Surrogate-model predictions

ML-predicted HSE06 predicts that substitutional Sn on the Hf site as a nearest neighbour of substitutional Lu on the Hf site in monoclinic HfO2 (remark: shallow levels aren't counted) has a 0/-1 ionization level above the VBM of 0.58 eV. ML-estimated HSE06 gives Se at a site normally held by O with the La_Al substitutional defect as its nearest neighbour in α-Al2O3 (R-3c) a binding energy (positive if they attract) (between neutral defects) of 0.36 eV.